These calculated values have been blurred a little, so none is exact

formula  space group  system  functional  remark  result
baddeleyite-type HfO$_{2}$  -  vacancy–vacancy complex ($\mathrm{V_{Hf}}$–$\mathrm{V_{O}}$)  approximate HSE06  v_Hf–v_O(-4) may not be converged; v_Hf(-4) may not be converged  binding energy (positive if they attract) (v_Hf(-4) + v_O(0) → v_Hf–v_O(-4)) 0.74 eV
ordered Hf$_{0.5}$Zr$_{0.5}$O$_{2}$  Pc  lanthanum–magnesium complex ($\mathrm{La_{Hf}}$–$\mathrm{Mg_{Hf}}$), ordered arrangement of the alloy atoms  approximate HSE06  -  binding energy (positive if they attract) (La_Hf(-1) + Mg_Hf(-2) → La_Hf–Mg_Hf(-3)) -0.24 eV